Machine-learning estimates, not calculations

surrogate DFT-HSE06 gives Mo on Ti's site next to interstitial F in anatase TiO2 (space group I41/amd) (remark: shallow levels aren't counted) a trap level Et − Ev (0/-1) of 3.41 eV.

estimated DFT-HSE06 predicts that a Mn–Mg defect pair (Mn(i)–Mg(Ge)) in α-quartz germania has a binding energy of the complex (energy cost of separating the pair) for Mg(Ge)′ + Mn(i)• -> (Mg(Ge)–Mn(i))× of 3.78 eV.

surrogate DFT-HSE06 predicts that a Ga–Fe defect pair (Ga(P)–Fe(In)) in zinc-blende indium(III) phosphide has a binding energy of the complex (energy cost of separating the pair) for Fe(In)× + Ga(P)• -> (Fe(In)–Ga(P))• of 0.99 eV.

ML-predicted DFT-HSE06 gives Zr on Si's site next to interstitial Fe in α-quartz SiO2 (space group P3221) a binding energy of the complex (energy cost of separating the pair) for neutral pair from neutral constituents of 0.5 eV.

ML-estimated DFT-HSE06 predicts that Sn on Al's site next to interstitial Be in zinc-blende AlAs (space group F-43m) (remark: shallow levels aren't counted) has a trap level Et − Ev (+3/+1) of 0.6 eV.

surrogate DFT-HSE06 predicts that As on Ga's site next to interstitial Mn in wurtzite GaN (space group P63mc) has a binding energy of the complex (energy cost of separating the pair) for As(Ga)•• + Mn(i)• -> (As(Ga)–Mn(i))••• of -0.8 eV.

ML-DFT-r2SCAN gives interstitial Co (Co(i)) diffusion in cuprite copper(I) oxide (2+ charge state) a migration barrier of 0.56 eV.

estimated DFT-HSE06 gives a Cr–Te defect pair (Cr(i)–Te(C)) in diamond (carbon) (remark: shallow levels aren't counted) a trap depth Ec − Et (0/-1) of 0.59 eV.